Estimated by a model fitted to DFT

surrogate r2SCAN+rVV10 gives a film of cubic V₃Sb(111) on cubic MgAu(111) a work of separation per unit area of 2.7 J/m^2.
surrogate r2SCAN+rVV10 gives a film of tetragonal Zr₂Si(101) on trigonal Co₂AlSi₂(0001) a work of separation per unit area of 3.55 J/m^2.
surrogate r2SCAN+rVV10 gives I4/mcm Cr5B3(112) on I4/mcm CuAl2(101) a work of separation per unit area of 3.9 J/m^2.
surrogate r2SCAN+rVV10 gives Pm-3m SrMg(111) on P-3m1 Er2O2Se(0001) (remark: this method failed a lab check: work of separation) a work of separation per unit area of 1.28 J/m^2.